Estimates for ideal, clean interfaces

ML-r²SCAN+rVV10 run on NbPd₃(112)/Ta₅B₆(010) interface finished: interfacial work of separation = 4.94 J/m2
ML-r²SCAN+rVV10 run on Hf₅Ge₃(0001)/CoAl(111) interface finished: interfacial work of separation = 4.57 J/m2
ML-r²SCAN+rVV10 run on CoSn(0001)/Rb₂S(111) interface (remark: this method failed a lab check: work of separation) finished: interfacial work of separation = 0.63 J/m2
ML-r²SCAN+rVV10 run on MoN(101̄0)/SrBi₂Ta₂O₉(100) interface (remark: this method failed a lab check: work of separation) finished: interfacial work of separation = 1.56 J/m2
ML-r²SCAN+rVV10 run on I41/a CaMoO4(101) on P-3m1 SrMg2N2(0001) finished: interfacial work of separation = 1.04 J/m2
ML-r²SCAN+rVV10 run on VB(010)/Ca₂Si(100) interface (remark: this method failed a lab check: work of separation) finished: interfacial work of separation = 2.36 J/m2
ML-r²SCAN+rVV10 run on ZrGe₂(021)/ZnAl₂O₄(110) interface (remark: this method failed a lab check: work of separation) finished: interfacial work of separation = 1.09 J/m2
ML-r²SCAN+rVV10 run on GeF₂(011)/CaZrO₃(010) interface finished: interfacial work of separation = 1.37 J/m2
ML-r²SCAN+rVV10 run on VN(100)/BeO(112̄0) interface (remark: this method failed a lab check: work of separation) finished: interfacial work of separation = 0.54 J/m2
ML-r²SCAN+rVV10 run on Ta₂B(101)/CoGe(001) interface finished: interfacial work of separation = 4.9 J/m2
ML-r²SCAN+rVV10 run on Ag(111) on V-ended V3Si(111) (A15 structure) (remark: this method has passed no lab check, and failed one on pairs that react) finished: interfacial work of separation = 2.55 J/m2
ML-r²SCAN+rVV10 run on Pm-3m TiRu(110) on Pnma LaLuO3(111) (remark: this method failed a lab check: work of separation) finished: interfacial work of separation = 1.85 J/m2
ML-r²SCAN+rVV10 run on Pnnm NiSb2(010) on P2/c ScNbO4(110) (remark: this method failed a lab check: work of separation) finished: interfacial work of separation = 0.47 J/m2
ML-r²SCAN+rVV10 run on P42/mnm CrO2(101) on Cmmm Ta5B6(010) finished: interfacial work of separation = 2.97 J/m2
ML-r²SCAN+rVV10 run on Tm(0001)/Tl₂PtCl₆(111) interface (remark: this method failed a lab check: work of separation) finished: interfacial work of separation = 2.76 J/m2
ML-r²SCAN+rVV10 run on Mg₂Sn(110)/LaYO₃(001) interface finished: interfacial work of separation = 1.42 J/m2
ML-r²SCAN+rVV10 run on InGaSb₂(100) [zincblende (110)]/ScF₃(110) interface finished: interfacial work of separation = 0.41 J/m2
ML-r²SCAN+rVV10 run on Pm-3m KZnF3(110) on Pnma ScAlO3(100) finished: interfacial work of separation = 1.37 J/m2
ML-r²SCAN+rVV10 run on Dy(101̄0)/BaMg₂Sb₂(101̄1) interface (remark: this method failed a lab check: work of separation) finished: interfacial work of separation = 1.16 J/m2
ML-r²SCAN+rVV10 run on TaN(101̄1) (P6̄2m)/CoSn(101̄0) interface finished: interfacial work of separation = 2.69 J/m2
ML-r²SCAN+rVV10 run on Fm-3m Co2MnGa(100) on Cmcm LaRh(001) finished: interfacial work of separation = 3.06 J/m2
ML-r²SCAN+rVV10 run on Pm-3m MgAu(100) on P63/mmc PtSn(10-10) finished: interfacial work of separation = 1.86 J/m2
ML-r²SCAN+rVV10 run on NbIr₃(100)/Pt₂Si₃(101̄0) interface finished: interfacial work of separation = 4.37 J/m2
ML-r²SCAN+rVV10 run on MgTiO₃(011̄2)/Si₃Ge(112) [diamond structure (110)] interface finished: interfacial work of separation = 1.42 J/m2
ML-r²SCAN+rVV10 run on V(100)/V₃S(110) interface finished: interfacial work of separation = 4.03 J/m2
ML-r²SCAN+rVV10 run on Pd₄Se(100)/ScAl₃(110) interface finished: interfacial work of separation = 4.41 J/m2
ML-r²SCAN+rVV10 run on SrMg(111)/Nb₂C(100) interface finished: interfacial work of separation = 2.89 J/m2
ML-r²SCAN+rVV10 run on Sm(0001)/InSb(110) interface (remark: this method failed a lab check: work of separation) finished: interfacial work of separation = 1.83 J/m2
ML-r²SCAN+rVV10 run on ZrC(100)/ZrIr₃(111) interface finished: interfacial work of separation = 3.17 J/m2
ML-r²SCAN+rVV10 run on VN(100)/Sn₂S₃(001) interface (remark: this method failed a lab check: work of separation) finished: interfacial work of separation = 0.63 J/m2
ML-r²SCAN+rVV10 run on fcc Co(111)/YCo₅(101̄0) interface finished: interfacial work of separation = 3.91 J/m2
ML-r²SCAN+rVV10 run on Fm-3m Pb(110) on C2/m Pt3Si(11-1) finished: interfacial work of separation = 2.11 J/m2